Surrogate-model predictions

Cd(0001)/La₂SiO₅(1̄01)
functional: surrogate r2SCAN+rVV10
remark: this method failed a lab check: a work of adhesion's change between two substrates
work of separation: 0.54 J/m²

R3̄m PdCoO₂(0001) on top of Pmn2₁ Ag₃AsS₄(010)
functional: surrogate r2SCAN+rVV10
remark: this method failed a lab check: work of separation
work of separation: 2.55 J/m²

P6₃mc MgTe(101̄0) on top of C2/c CaGa₄O₇(201̄)
functional: surrogate r2SCAN+rVV10
work of separation: 1.38 J/m²

R3̄c Al₆Ge₅(101̄1) on top of C2/c Nb₂O₅(100)
functional: surrogate r2SCAN+rVV10
work of separation: 1.37 J/m²

R-3m HgIn(10-14) on Fm-3m PbSe(100)
functional: surrogate r2SCAN+rVV10
remark: this method failed a lab check: work of separation
work of separation: 0.63 J/m²

I4/mcm Fe₂B(211) on top of Pm3̄m CsBr(110)
functional: surrogate r2SCAN+rVV10
remark: this method failed a lab check: work of separation
work of separation: 0.37 J/m²

Fm-3m NbN(100) on P-3m1 SrMg2N2(0001)
functional: surrogate r2SCAN+rVV10
remark: this method failed a lab check: work of separation
work of separation: 1.44 J/m²

P42/mnm RuO2(100) on C2/m Zn2V2O7(111)
functional: surrogate r2SCAN+rVV10
remark: this method failed a lab check: work of separation
work of separation: 1.53 J/m²

P63/mmc CuS(0001) on Fm-3m ZrO2(111)
functional: surrogate r2SCAN+rVV10
remark: this method failed a lab check: work of separation
work of separation: 1.27 J/m²

Pnna BiNbO4(100) on R-3 CaPdF6(01-12)
functional: surrogate r2SCAN+rVV10
work of separation: 0.65 J/m²

P63/mmc RhTe(10-10) on R-3m Bi(01-12)
functional: surrogate r2SCAN+rVV10
work of separation: 0.41 J/m²

P6₃/mcm Nb₅N₆(0001) on top of P3̄1m Ta₂N(0001)
functional: surrogate r2SCAN+rVV10
work of separation: 2.92 J/m²

Pb(111)/NiSi(011)
functional: surrogate r2SCAN+rVV10
remark: this method has passed no lab check, and failed one on pairs that react
work of separation: 1.47 J/m²

C2/c Nb₂O₅(100) on top of P3̄m1 Ba₅Ta₄O₁₅(0001)
functional: surrogate r2SCAN+rVV10
work of separation: 0.59 J/m²

Fm3̄m NaBr(100) on top of I4̄3m Ca₄Al₆O₁₃(100)
functional: surrogate r2SCAN+rVV10
work of separation: 0.4 J/m²

I-42m Cu2ZnSiTe4(110) on P21/c Pb2O3(10-1)
functional: surrogate r2SCAN+rVV10
work of separation: 0.65 J/m²

Fm3̄m BaO(100) on top of P6₃/mmc MoSe₂(0001)
functional: surrogate r2SCAN+rVV10
work of separation: 0.4 J/m²

Im3̄m Ta(100) on top of R3̄ BaSnF₆(101̄0)
functional: surrogate r2SCAN+rVV10
remark: this method failed a lab check: work of separation
work of separation: 2.25 J/m²

C2/m TaSb₂(101̄) on top of P3̄1m SrSb₂O₆(112̄0)
functional: surrogate r2SCAN+rVV10
remark: this method failed a lab check: work of separation
work of separation: 0.75 J/m²

Fm-3m CoSi2(111) on Cmcm Zr3AlN(010)
functional: surrogate r2SCAN+rVV10
work of separation: 4.11 J/m²

Pmmn Cu3Al(001) on Immm CsO(011)
functional: surrogate r2SCAN+rVV10
remark: this method failed a lab check: work of separation
work of separation: 0.48 J/m²

Pbam Pb₃O₄(110) on top of P4₂/nmc HfO₂(101)
functional: surrogate r2SCAN+rVV10
work of separation: 0.74 J/m²

Pm3̄m Na₃OCl(100) on top of Pnma AlO₂H(100)
functional: surrogate r2SCAN+rVV10
work of separation: 1.06 J/m²

Pm3̄m NiAl(110) on top of I4̄2m Zr₃GeO₈(103)
functional: surrogate r2SCAN+rVV10
remark: this method failed a lab check: work of separation
work of separation: 1.91 J/m²